Output of a DFT surrogate for materials that may not exist

With ML-r2SCAN+rVV10, we obtain for amorphous Li55Ti39In6 oxide (remark: a learned potential made the glass) a ρ of 3.54 g/cm3.

Calculations on Ba4O12Si3W (space group I4/mmm) with ML-r2SCAN+U yield a hole effective mass of 5.9 m_e.

Calculations on CaGa2MgPt2 (space group P-3m1) with ML-r²SCAN yield a shear modulus G of 37.1 GPa.

With ML-r2SCAN+U and HSE06, we obtain for La2InAlO6 (space group R-3) a high-frequency dielectric constant ε∞ of 4.19.

Calculations on interstitial H in Be12Sb4O21 (space group P31m) with an ML model of the study of a defect (r2SCAN, against HSE06's band edges) (remark: further charges may be stable) yield a ΔHf of the defect at EF = E_VBM + Eg/2 in its most favorable growth limit of 0.91 eV.

With ML-RPBE, we obtain for a (0001)-oriented Ag4Co4Cu3Ir surface (space group P-3m1) a RPBE ΔE_ads(*C) of 4.46 eV.

Calculations on the junction between Hg0.25Zn0.75S0.1875Se0.8125 and Ge on GaAs(110) with ML-HSE06 + spin-orbit coupling (remark: this method failed a lab check) yield a CBO (Ge relative to Hg0.25Zn0.75S0.1875Se0.8125) of 0.29 eV.

Calculations on amorphous Co0.35Ta0.25Mo0.12B0.28 with ML-r²SCAN (remark: a learned potential made the glass) yield an energy of formation from the elements of -0.12 eV/atom.

Calculations on the junction between Hg0.25Mg0.75Se0.6875Te0.3125 and Al0.125Ga0.875As0.0625Sb0.9375 on InAs(001) with ML-HSE06 + spin-orbit coupling (remark: this method failed a lab check) yield a CBO (Al0.125Ga0.875As0.0625Sb0.9375 relative to Hg0.25Mg0.75Se0.6875Te0.3125) of 0.24 eV.

Calculations on a (11-20)-oriented BiSe3Tl3 surface (space group R3m) with ML-r2SCAN+D4 yield a valence band maximum below the vacuum level of 4.68 eV.

With ML-r2SCAN+rVV10, we obtain for calcium thioaluminate (space group Fddd) (remark: without LO-TO splitting) a highest-frequency Γ mode without LO–TO splitting of 528 cm⁻¹.

With ML-r²SCAN, we obtain for a (110)-oriented Ni2O4Pb surface (space group P4_122) a surface energy σ of 1.05 J/m2.

Calculations on potassium substituting for sodium (KNa) in sodium tantalate (space group Pnma) (at the chemical potential limit most favorable to the defect) with ML-r2SCAN with HSE06 band edges (remark: further charges may be stable) yield a defect formation energy E^f for a mid-gap Fermi level of 0.57 eV.

Calculations on a (210)-oriented Al8Ir4LaMo2V4 surface (space group Fm-3m) with ML-r²SCAN yield a surface energy σ of 2.09 J/m2.

Calculations on CuNb2O6 (space group P-1) with ML-r²SCAN yield an E_form of -2.41 eV/atom.

Calculations on amorphous Ge0.15Sb0.12Te0.73 with ML-r2SCAN+rVV10 (remark: a learned potential made the glass) yield an energy of formation from the elements of 0.06 eV/atom.